Machine-learning estimates, not calculations

4H-SiC (space group P63mc), Al on C's site next to interstitial Be / ML-HSE06 hybrid DFT / association energy (positive means attraction) for Al<sub>C</sub><sup>-</sup> + Be<sub>i</sub><sup>2+</sup> -> (Al<sub>C</sub>–Be<sub>i</sub>)<sup>+</sup>: 2.07 eV
diamond-cubic Ge (space group Fd-3m), complex of N at an interstitial site and a native Ge interstitial / ML-HSE06 hybrid DFT / association energy (positive means attraction) for Fermi energy at mid-gap: 2.1 eV
Si<sub>2</sub>N<sub>2</sub>O (space group Cmc2<sub>1</sub>), complex of Si-site Ti and Si-site Al / surrogate HSE06 hybrid DFT / association energy (positive means attraction) for Fermi energy at mid-gap: 0.13 eV
α-SnO (space group P4/nmm), complex of Sn-site Y and O-site Te / ML-predicted HSE06 hybrid DFT / association energy (positive means attraction) for Te<sub>O</sub><sup>0</sup> + Y<sub>Sn</sub><sup>+</sup> -> (Te<sub>O</sub>–Y<sub>Sn</sub>)<sup>+</sup>: 0.13 eV
quartz (SiO<sub>2</sub>) (space group P3<sub>2</sub>21), complex of Si-site K and O-site C / ML-predicted HSE06 hybrid DFT / association energy (positive means attraction) for neutral pair from neutral constituents: 6.53 eV
ZnGaInO<sub>4</sub> (space group P2/m), complex of O-site S and Ga-site Ca, ordered alloy structure / ML-predicted HSE06 hybrid DFT / association energy (positive means attraction) for neutral pair from neutral constituents: 0.92 eV
h-BN (space group P63/mmc), B on N's site next to La on B's site / estimated HSE06 hybrid DFT / association energy (positive means attraction) for B<sub>N</sub><sup>-</sup> + La<sub>B</sub><sup>0</sup> -> (B<sub>N</sub>–La<sub>B</sub>)<sup>-</sup>: 1.33 eV
ferroelectric orthorhombic HfO<sub>2</sub>, complex of Hf-site W and Hf-site Sc / estimated HSE06 hybrid DFT / association energy (positive means attraction) for Sc<sub>Hf</sub><sup>-</sup> + W<sub>Hf</sub><sup>2+</sup> -> (Sc<sub>Hf</sub>–W<sub>Hf</sub>)<sup>+</sup>: 0.47 eV
α-Al2O3 (space group R-3c), Li on Al's site next to interstitial N / surrogate HSE06 hybrid DFT / association energy (positive means attraction) for Li<sub>Al</sub><sup>2-</sup> + N<sub>i</sub><sup>-</sup> -> (Li<sub>Al</sub>–N<sub>i</sub>)<sup>3-</sup>: -0.76 eV
wurtzite GaN (space group P63mc), Si on Ga's site next to interstitial O / ML-predicted HSE06 hybrid DFT / association energy (positive means attraction) for Fermi energy at the conduction band edge: 0.96 eV
zincite (ZnO), complex of O-site Si and Zn-site Ca / surrogate HSE06 hybrid DFT / association energy (positive means attraction) for Ca<sub>Zn</sub><sup>0</sup> + Si<sub>O</sub><sup>2+</sup> -> (Ca<sub>Zn</sub>–Si<sub>O</sub>)<sup>2+</sup>: 0.32 eV
monoclinic ZrO<sub>2</sub>, complex of Zr-site La and Zr-site Ba / estimated HSE06 hybrid DFT / association energy (positive means attraction) for Ba<sub>Zr</sub><sup>0</sup> + La<sub>Zr</sub><sup>-</sup> -> (Ba<sub>Zr</sub>–La<sub>Zr</sub>)<sup>-</sup>: 0.48 eV
beta-Si<sub>3</sub>N<sub>4</sub> (space group P6<sub>3</sub>/m), complex of Na at an interstitial site and N-site S / ML-estimated HSE06 hybrid DFT / association energy (positive means attraction) for S<sub>N</sub><sup>+</sup> + Na<sub>i</sub><sup>+</sup> -> (S<sub>N</sub>–Na<sub>i</sub>)<sup>2+</sup>: -0.54 eV
diamond cubic Si (space group Fd-3m), complex of Na at an interstitial site and Na at an interstitial site / surrogate HSE06 hybrid DFT / association energy (positive means attraction) for Fermi energy at mid-gap: -0.36 eV
monoclinic Ga<sub>2</sub>O<sub>3</sub>, complex of a native Ga interstitial and Ga-site Ge / surrogate HSE06 hybrid DFT / association energy (positive means attraction) for Ge<sub>Ga</sub><sup>+</sup> + Ga<sub>i</sub><sup>3+</sup> -> (Ge<sub>Ga</sub>–Ga<sub>i</sub>)<sup>4+</sup>: -1.07 eV
tungstenite (WS<sub>2</sub>) (space group P6<sub>3</sub>/mmc), complex of O at an interstitial site and a missing S atom / estimated HSE06 hybrid DFT / association energy (positive means attraction) for Fermi energy at mid-gap: 1.51 eV
bixbyite In2O3 (space group Ia-3), Zn on In's site next to a vacancy of O / estimated HSE06 hybrid DFT / association energy (positive means attraction) for neutral pair from neutral constituents: 3.15 eV
2H-MoS2 (space group P63/mmc), Be on Mo's site next to interstitial Mn / ML-HSE06 hybrid DFT / association energy (positive means attraction) for Be<sub>Mo</sub><sup>2-</sup> + Mn<sub>i</sub><sup>+</sup> -> (Be<sub>Mo</sub>–Mn<sub>i</sub>)<sup>-</sup>: 2.92 eV
rutile TiO<sub>2</sub>, complex of a native O interstitial and O-site F / ML-HSE06 hybrid DFT / association energy (positive means attraction) for F<sub>O</sub><sup>+</sup> + O<sub>i</sub><sup>0</sup> -> (F<sub>O</sub>–O<sub>i</sub>)<sup>+</sup>: 0.06 eV
zinc-blende GaAs (space group F-43m), Al on Ga's site next to interstitial O / ML-estimated HSE06 hybrid DFT / association energy (positive means attraction) for Fermi energy at the conduction band edge: 0.31 eV
ZrHfO<sub>4</sub> (space group Pc), complex of Hf-site Ta and Zr-site Li, ordered alloy structure / ML-HSE06 hybrid DFT / association energy (positive means attraction) for Li<sub>Zr</sub><sup>-</sup> + Ta<sub>Hf</sub><sup>+</sup> -> (Li<sub>Zr</sub>–Ta<sub>Hf</sub>)<sup>0</sup>: 0.46 eV
wurtzite AlN, complex of Na at an interstitial site and Al-site Ba / ML-estimated HSE06 hybrid DFT / association energy (positive means attraction) for Fermi energy at the valence band edge: -0.11 eV
CaF<sub>2</sub> (space group Fm-3m), complex of a missing Ca atom and F-site O / ML-estimated HSE06 hybrid DFT / association energy (positive means attraction) for neutral pair from neutral constituents: 3.13 eV
C (space group Fd-3m), complex of a substitutional In impurity and a substitutional B impurity / surrogate HSE06 hybrid DFT / association energy (positive means attraction) for B<sub>C</sub><sup>-</sup> + In<sub>C</sub><sup>0</sup> -> (B<sub>C</sub>–In<sub>C</sub>)<sup>-</sup>: 0.28 eV
zinc-blende ZnS (space group F-43m), Ti on Zn's site next to interstitial Cu / surrogate HSE06 hybrid DFT / association energy (positive means attraction) for Ti<sub>Zn</sub><sup>2+</sup> + Cu<sub>i</sub><sup>+</sup> -> (Ti<sub>Zn</sub>–Cu<sub>i</sub>)<sup>3+</sup>: -0.75 eV
rhombohedral perovskite AlLaO<sub>3</sub>, complex of Al-site In and Al-site Ag / ML-HSE06 hybrid DFT / association energy (positive means attraction) for Ag<sub>Al</sub><sup>+</sup> + In<sub>Al</sub><sup>0</sup> -> (Ag<sub>Al</sub>–In<sub>Al</sub>)<sup>+</sup>: 0.13 eV